# Neural-network predictions for possibly hypothetical materials

ML-r2SCAN meta-GGA gives a ReRh/a-HfO2 stack (remark: a learned potential made the glass; this method failed a lab check) an effective metal work function of 4.4 eV.
ML-r2SCAN meta-GGA gives a crystalline CdPb/a-HfO2 stack (remark: a learned potential made the glass; this method failed a lab check) an effective metal work function of 4.1 eV.
ML-r2SCAN meta-GGA predicts that a CdRh/a-Al2O3 stack (remark: a learned potential made the glass; this method failed a lab check) has an effective metal work function of 4.0 eV.
ML-r2SCAN meta-GGA gives Hf3W on amorphous HfO2 (remark: a learned potential made the glass; this method failed a lab check) an effective metal work function of 3.5 eV.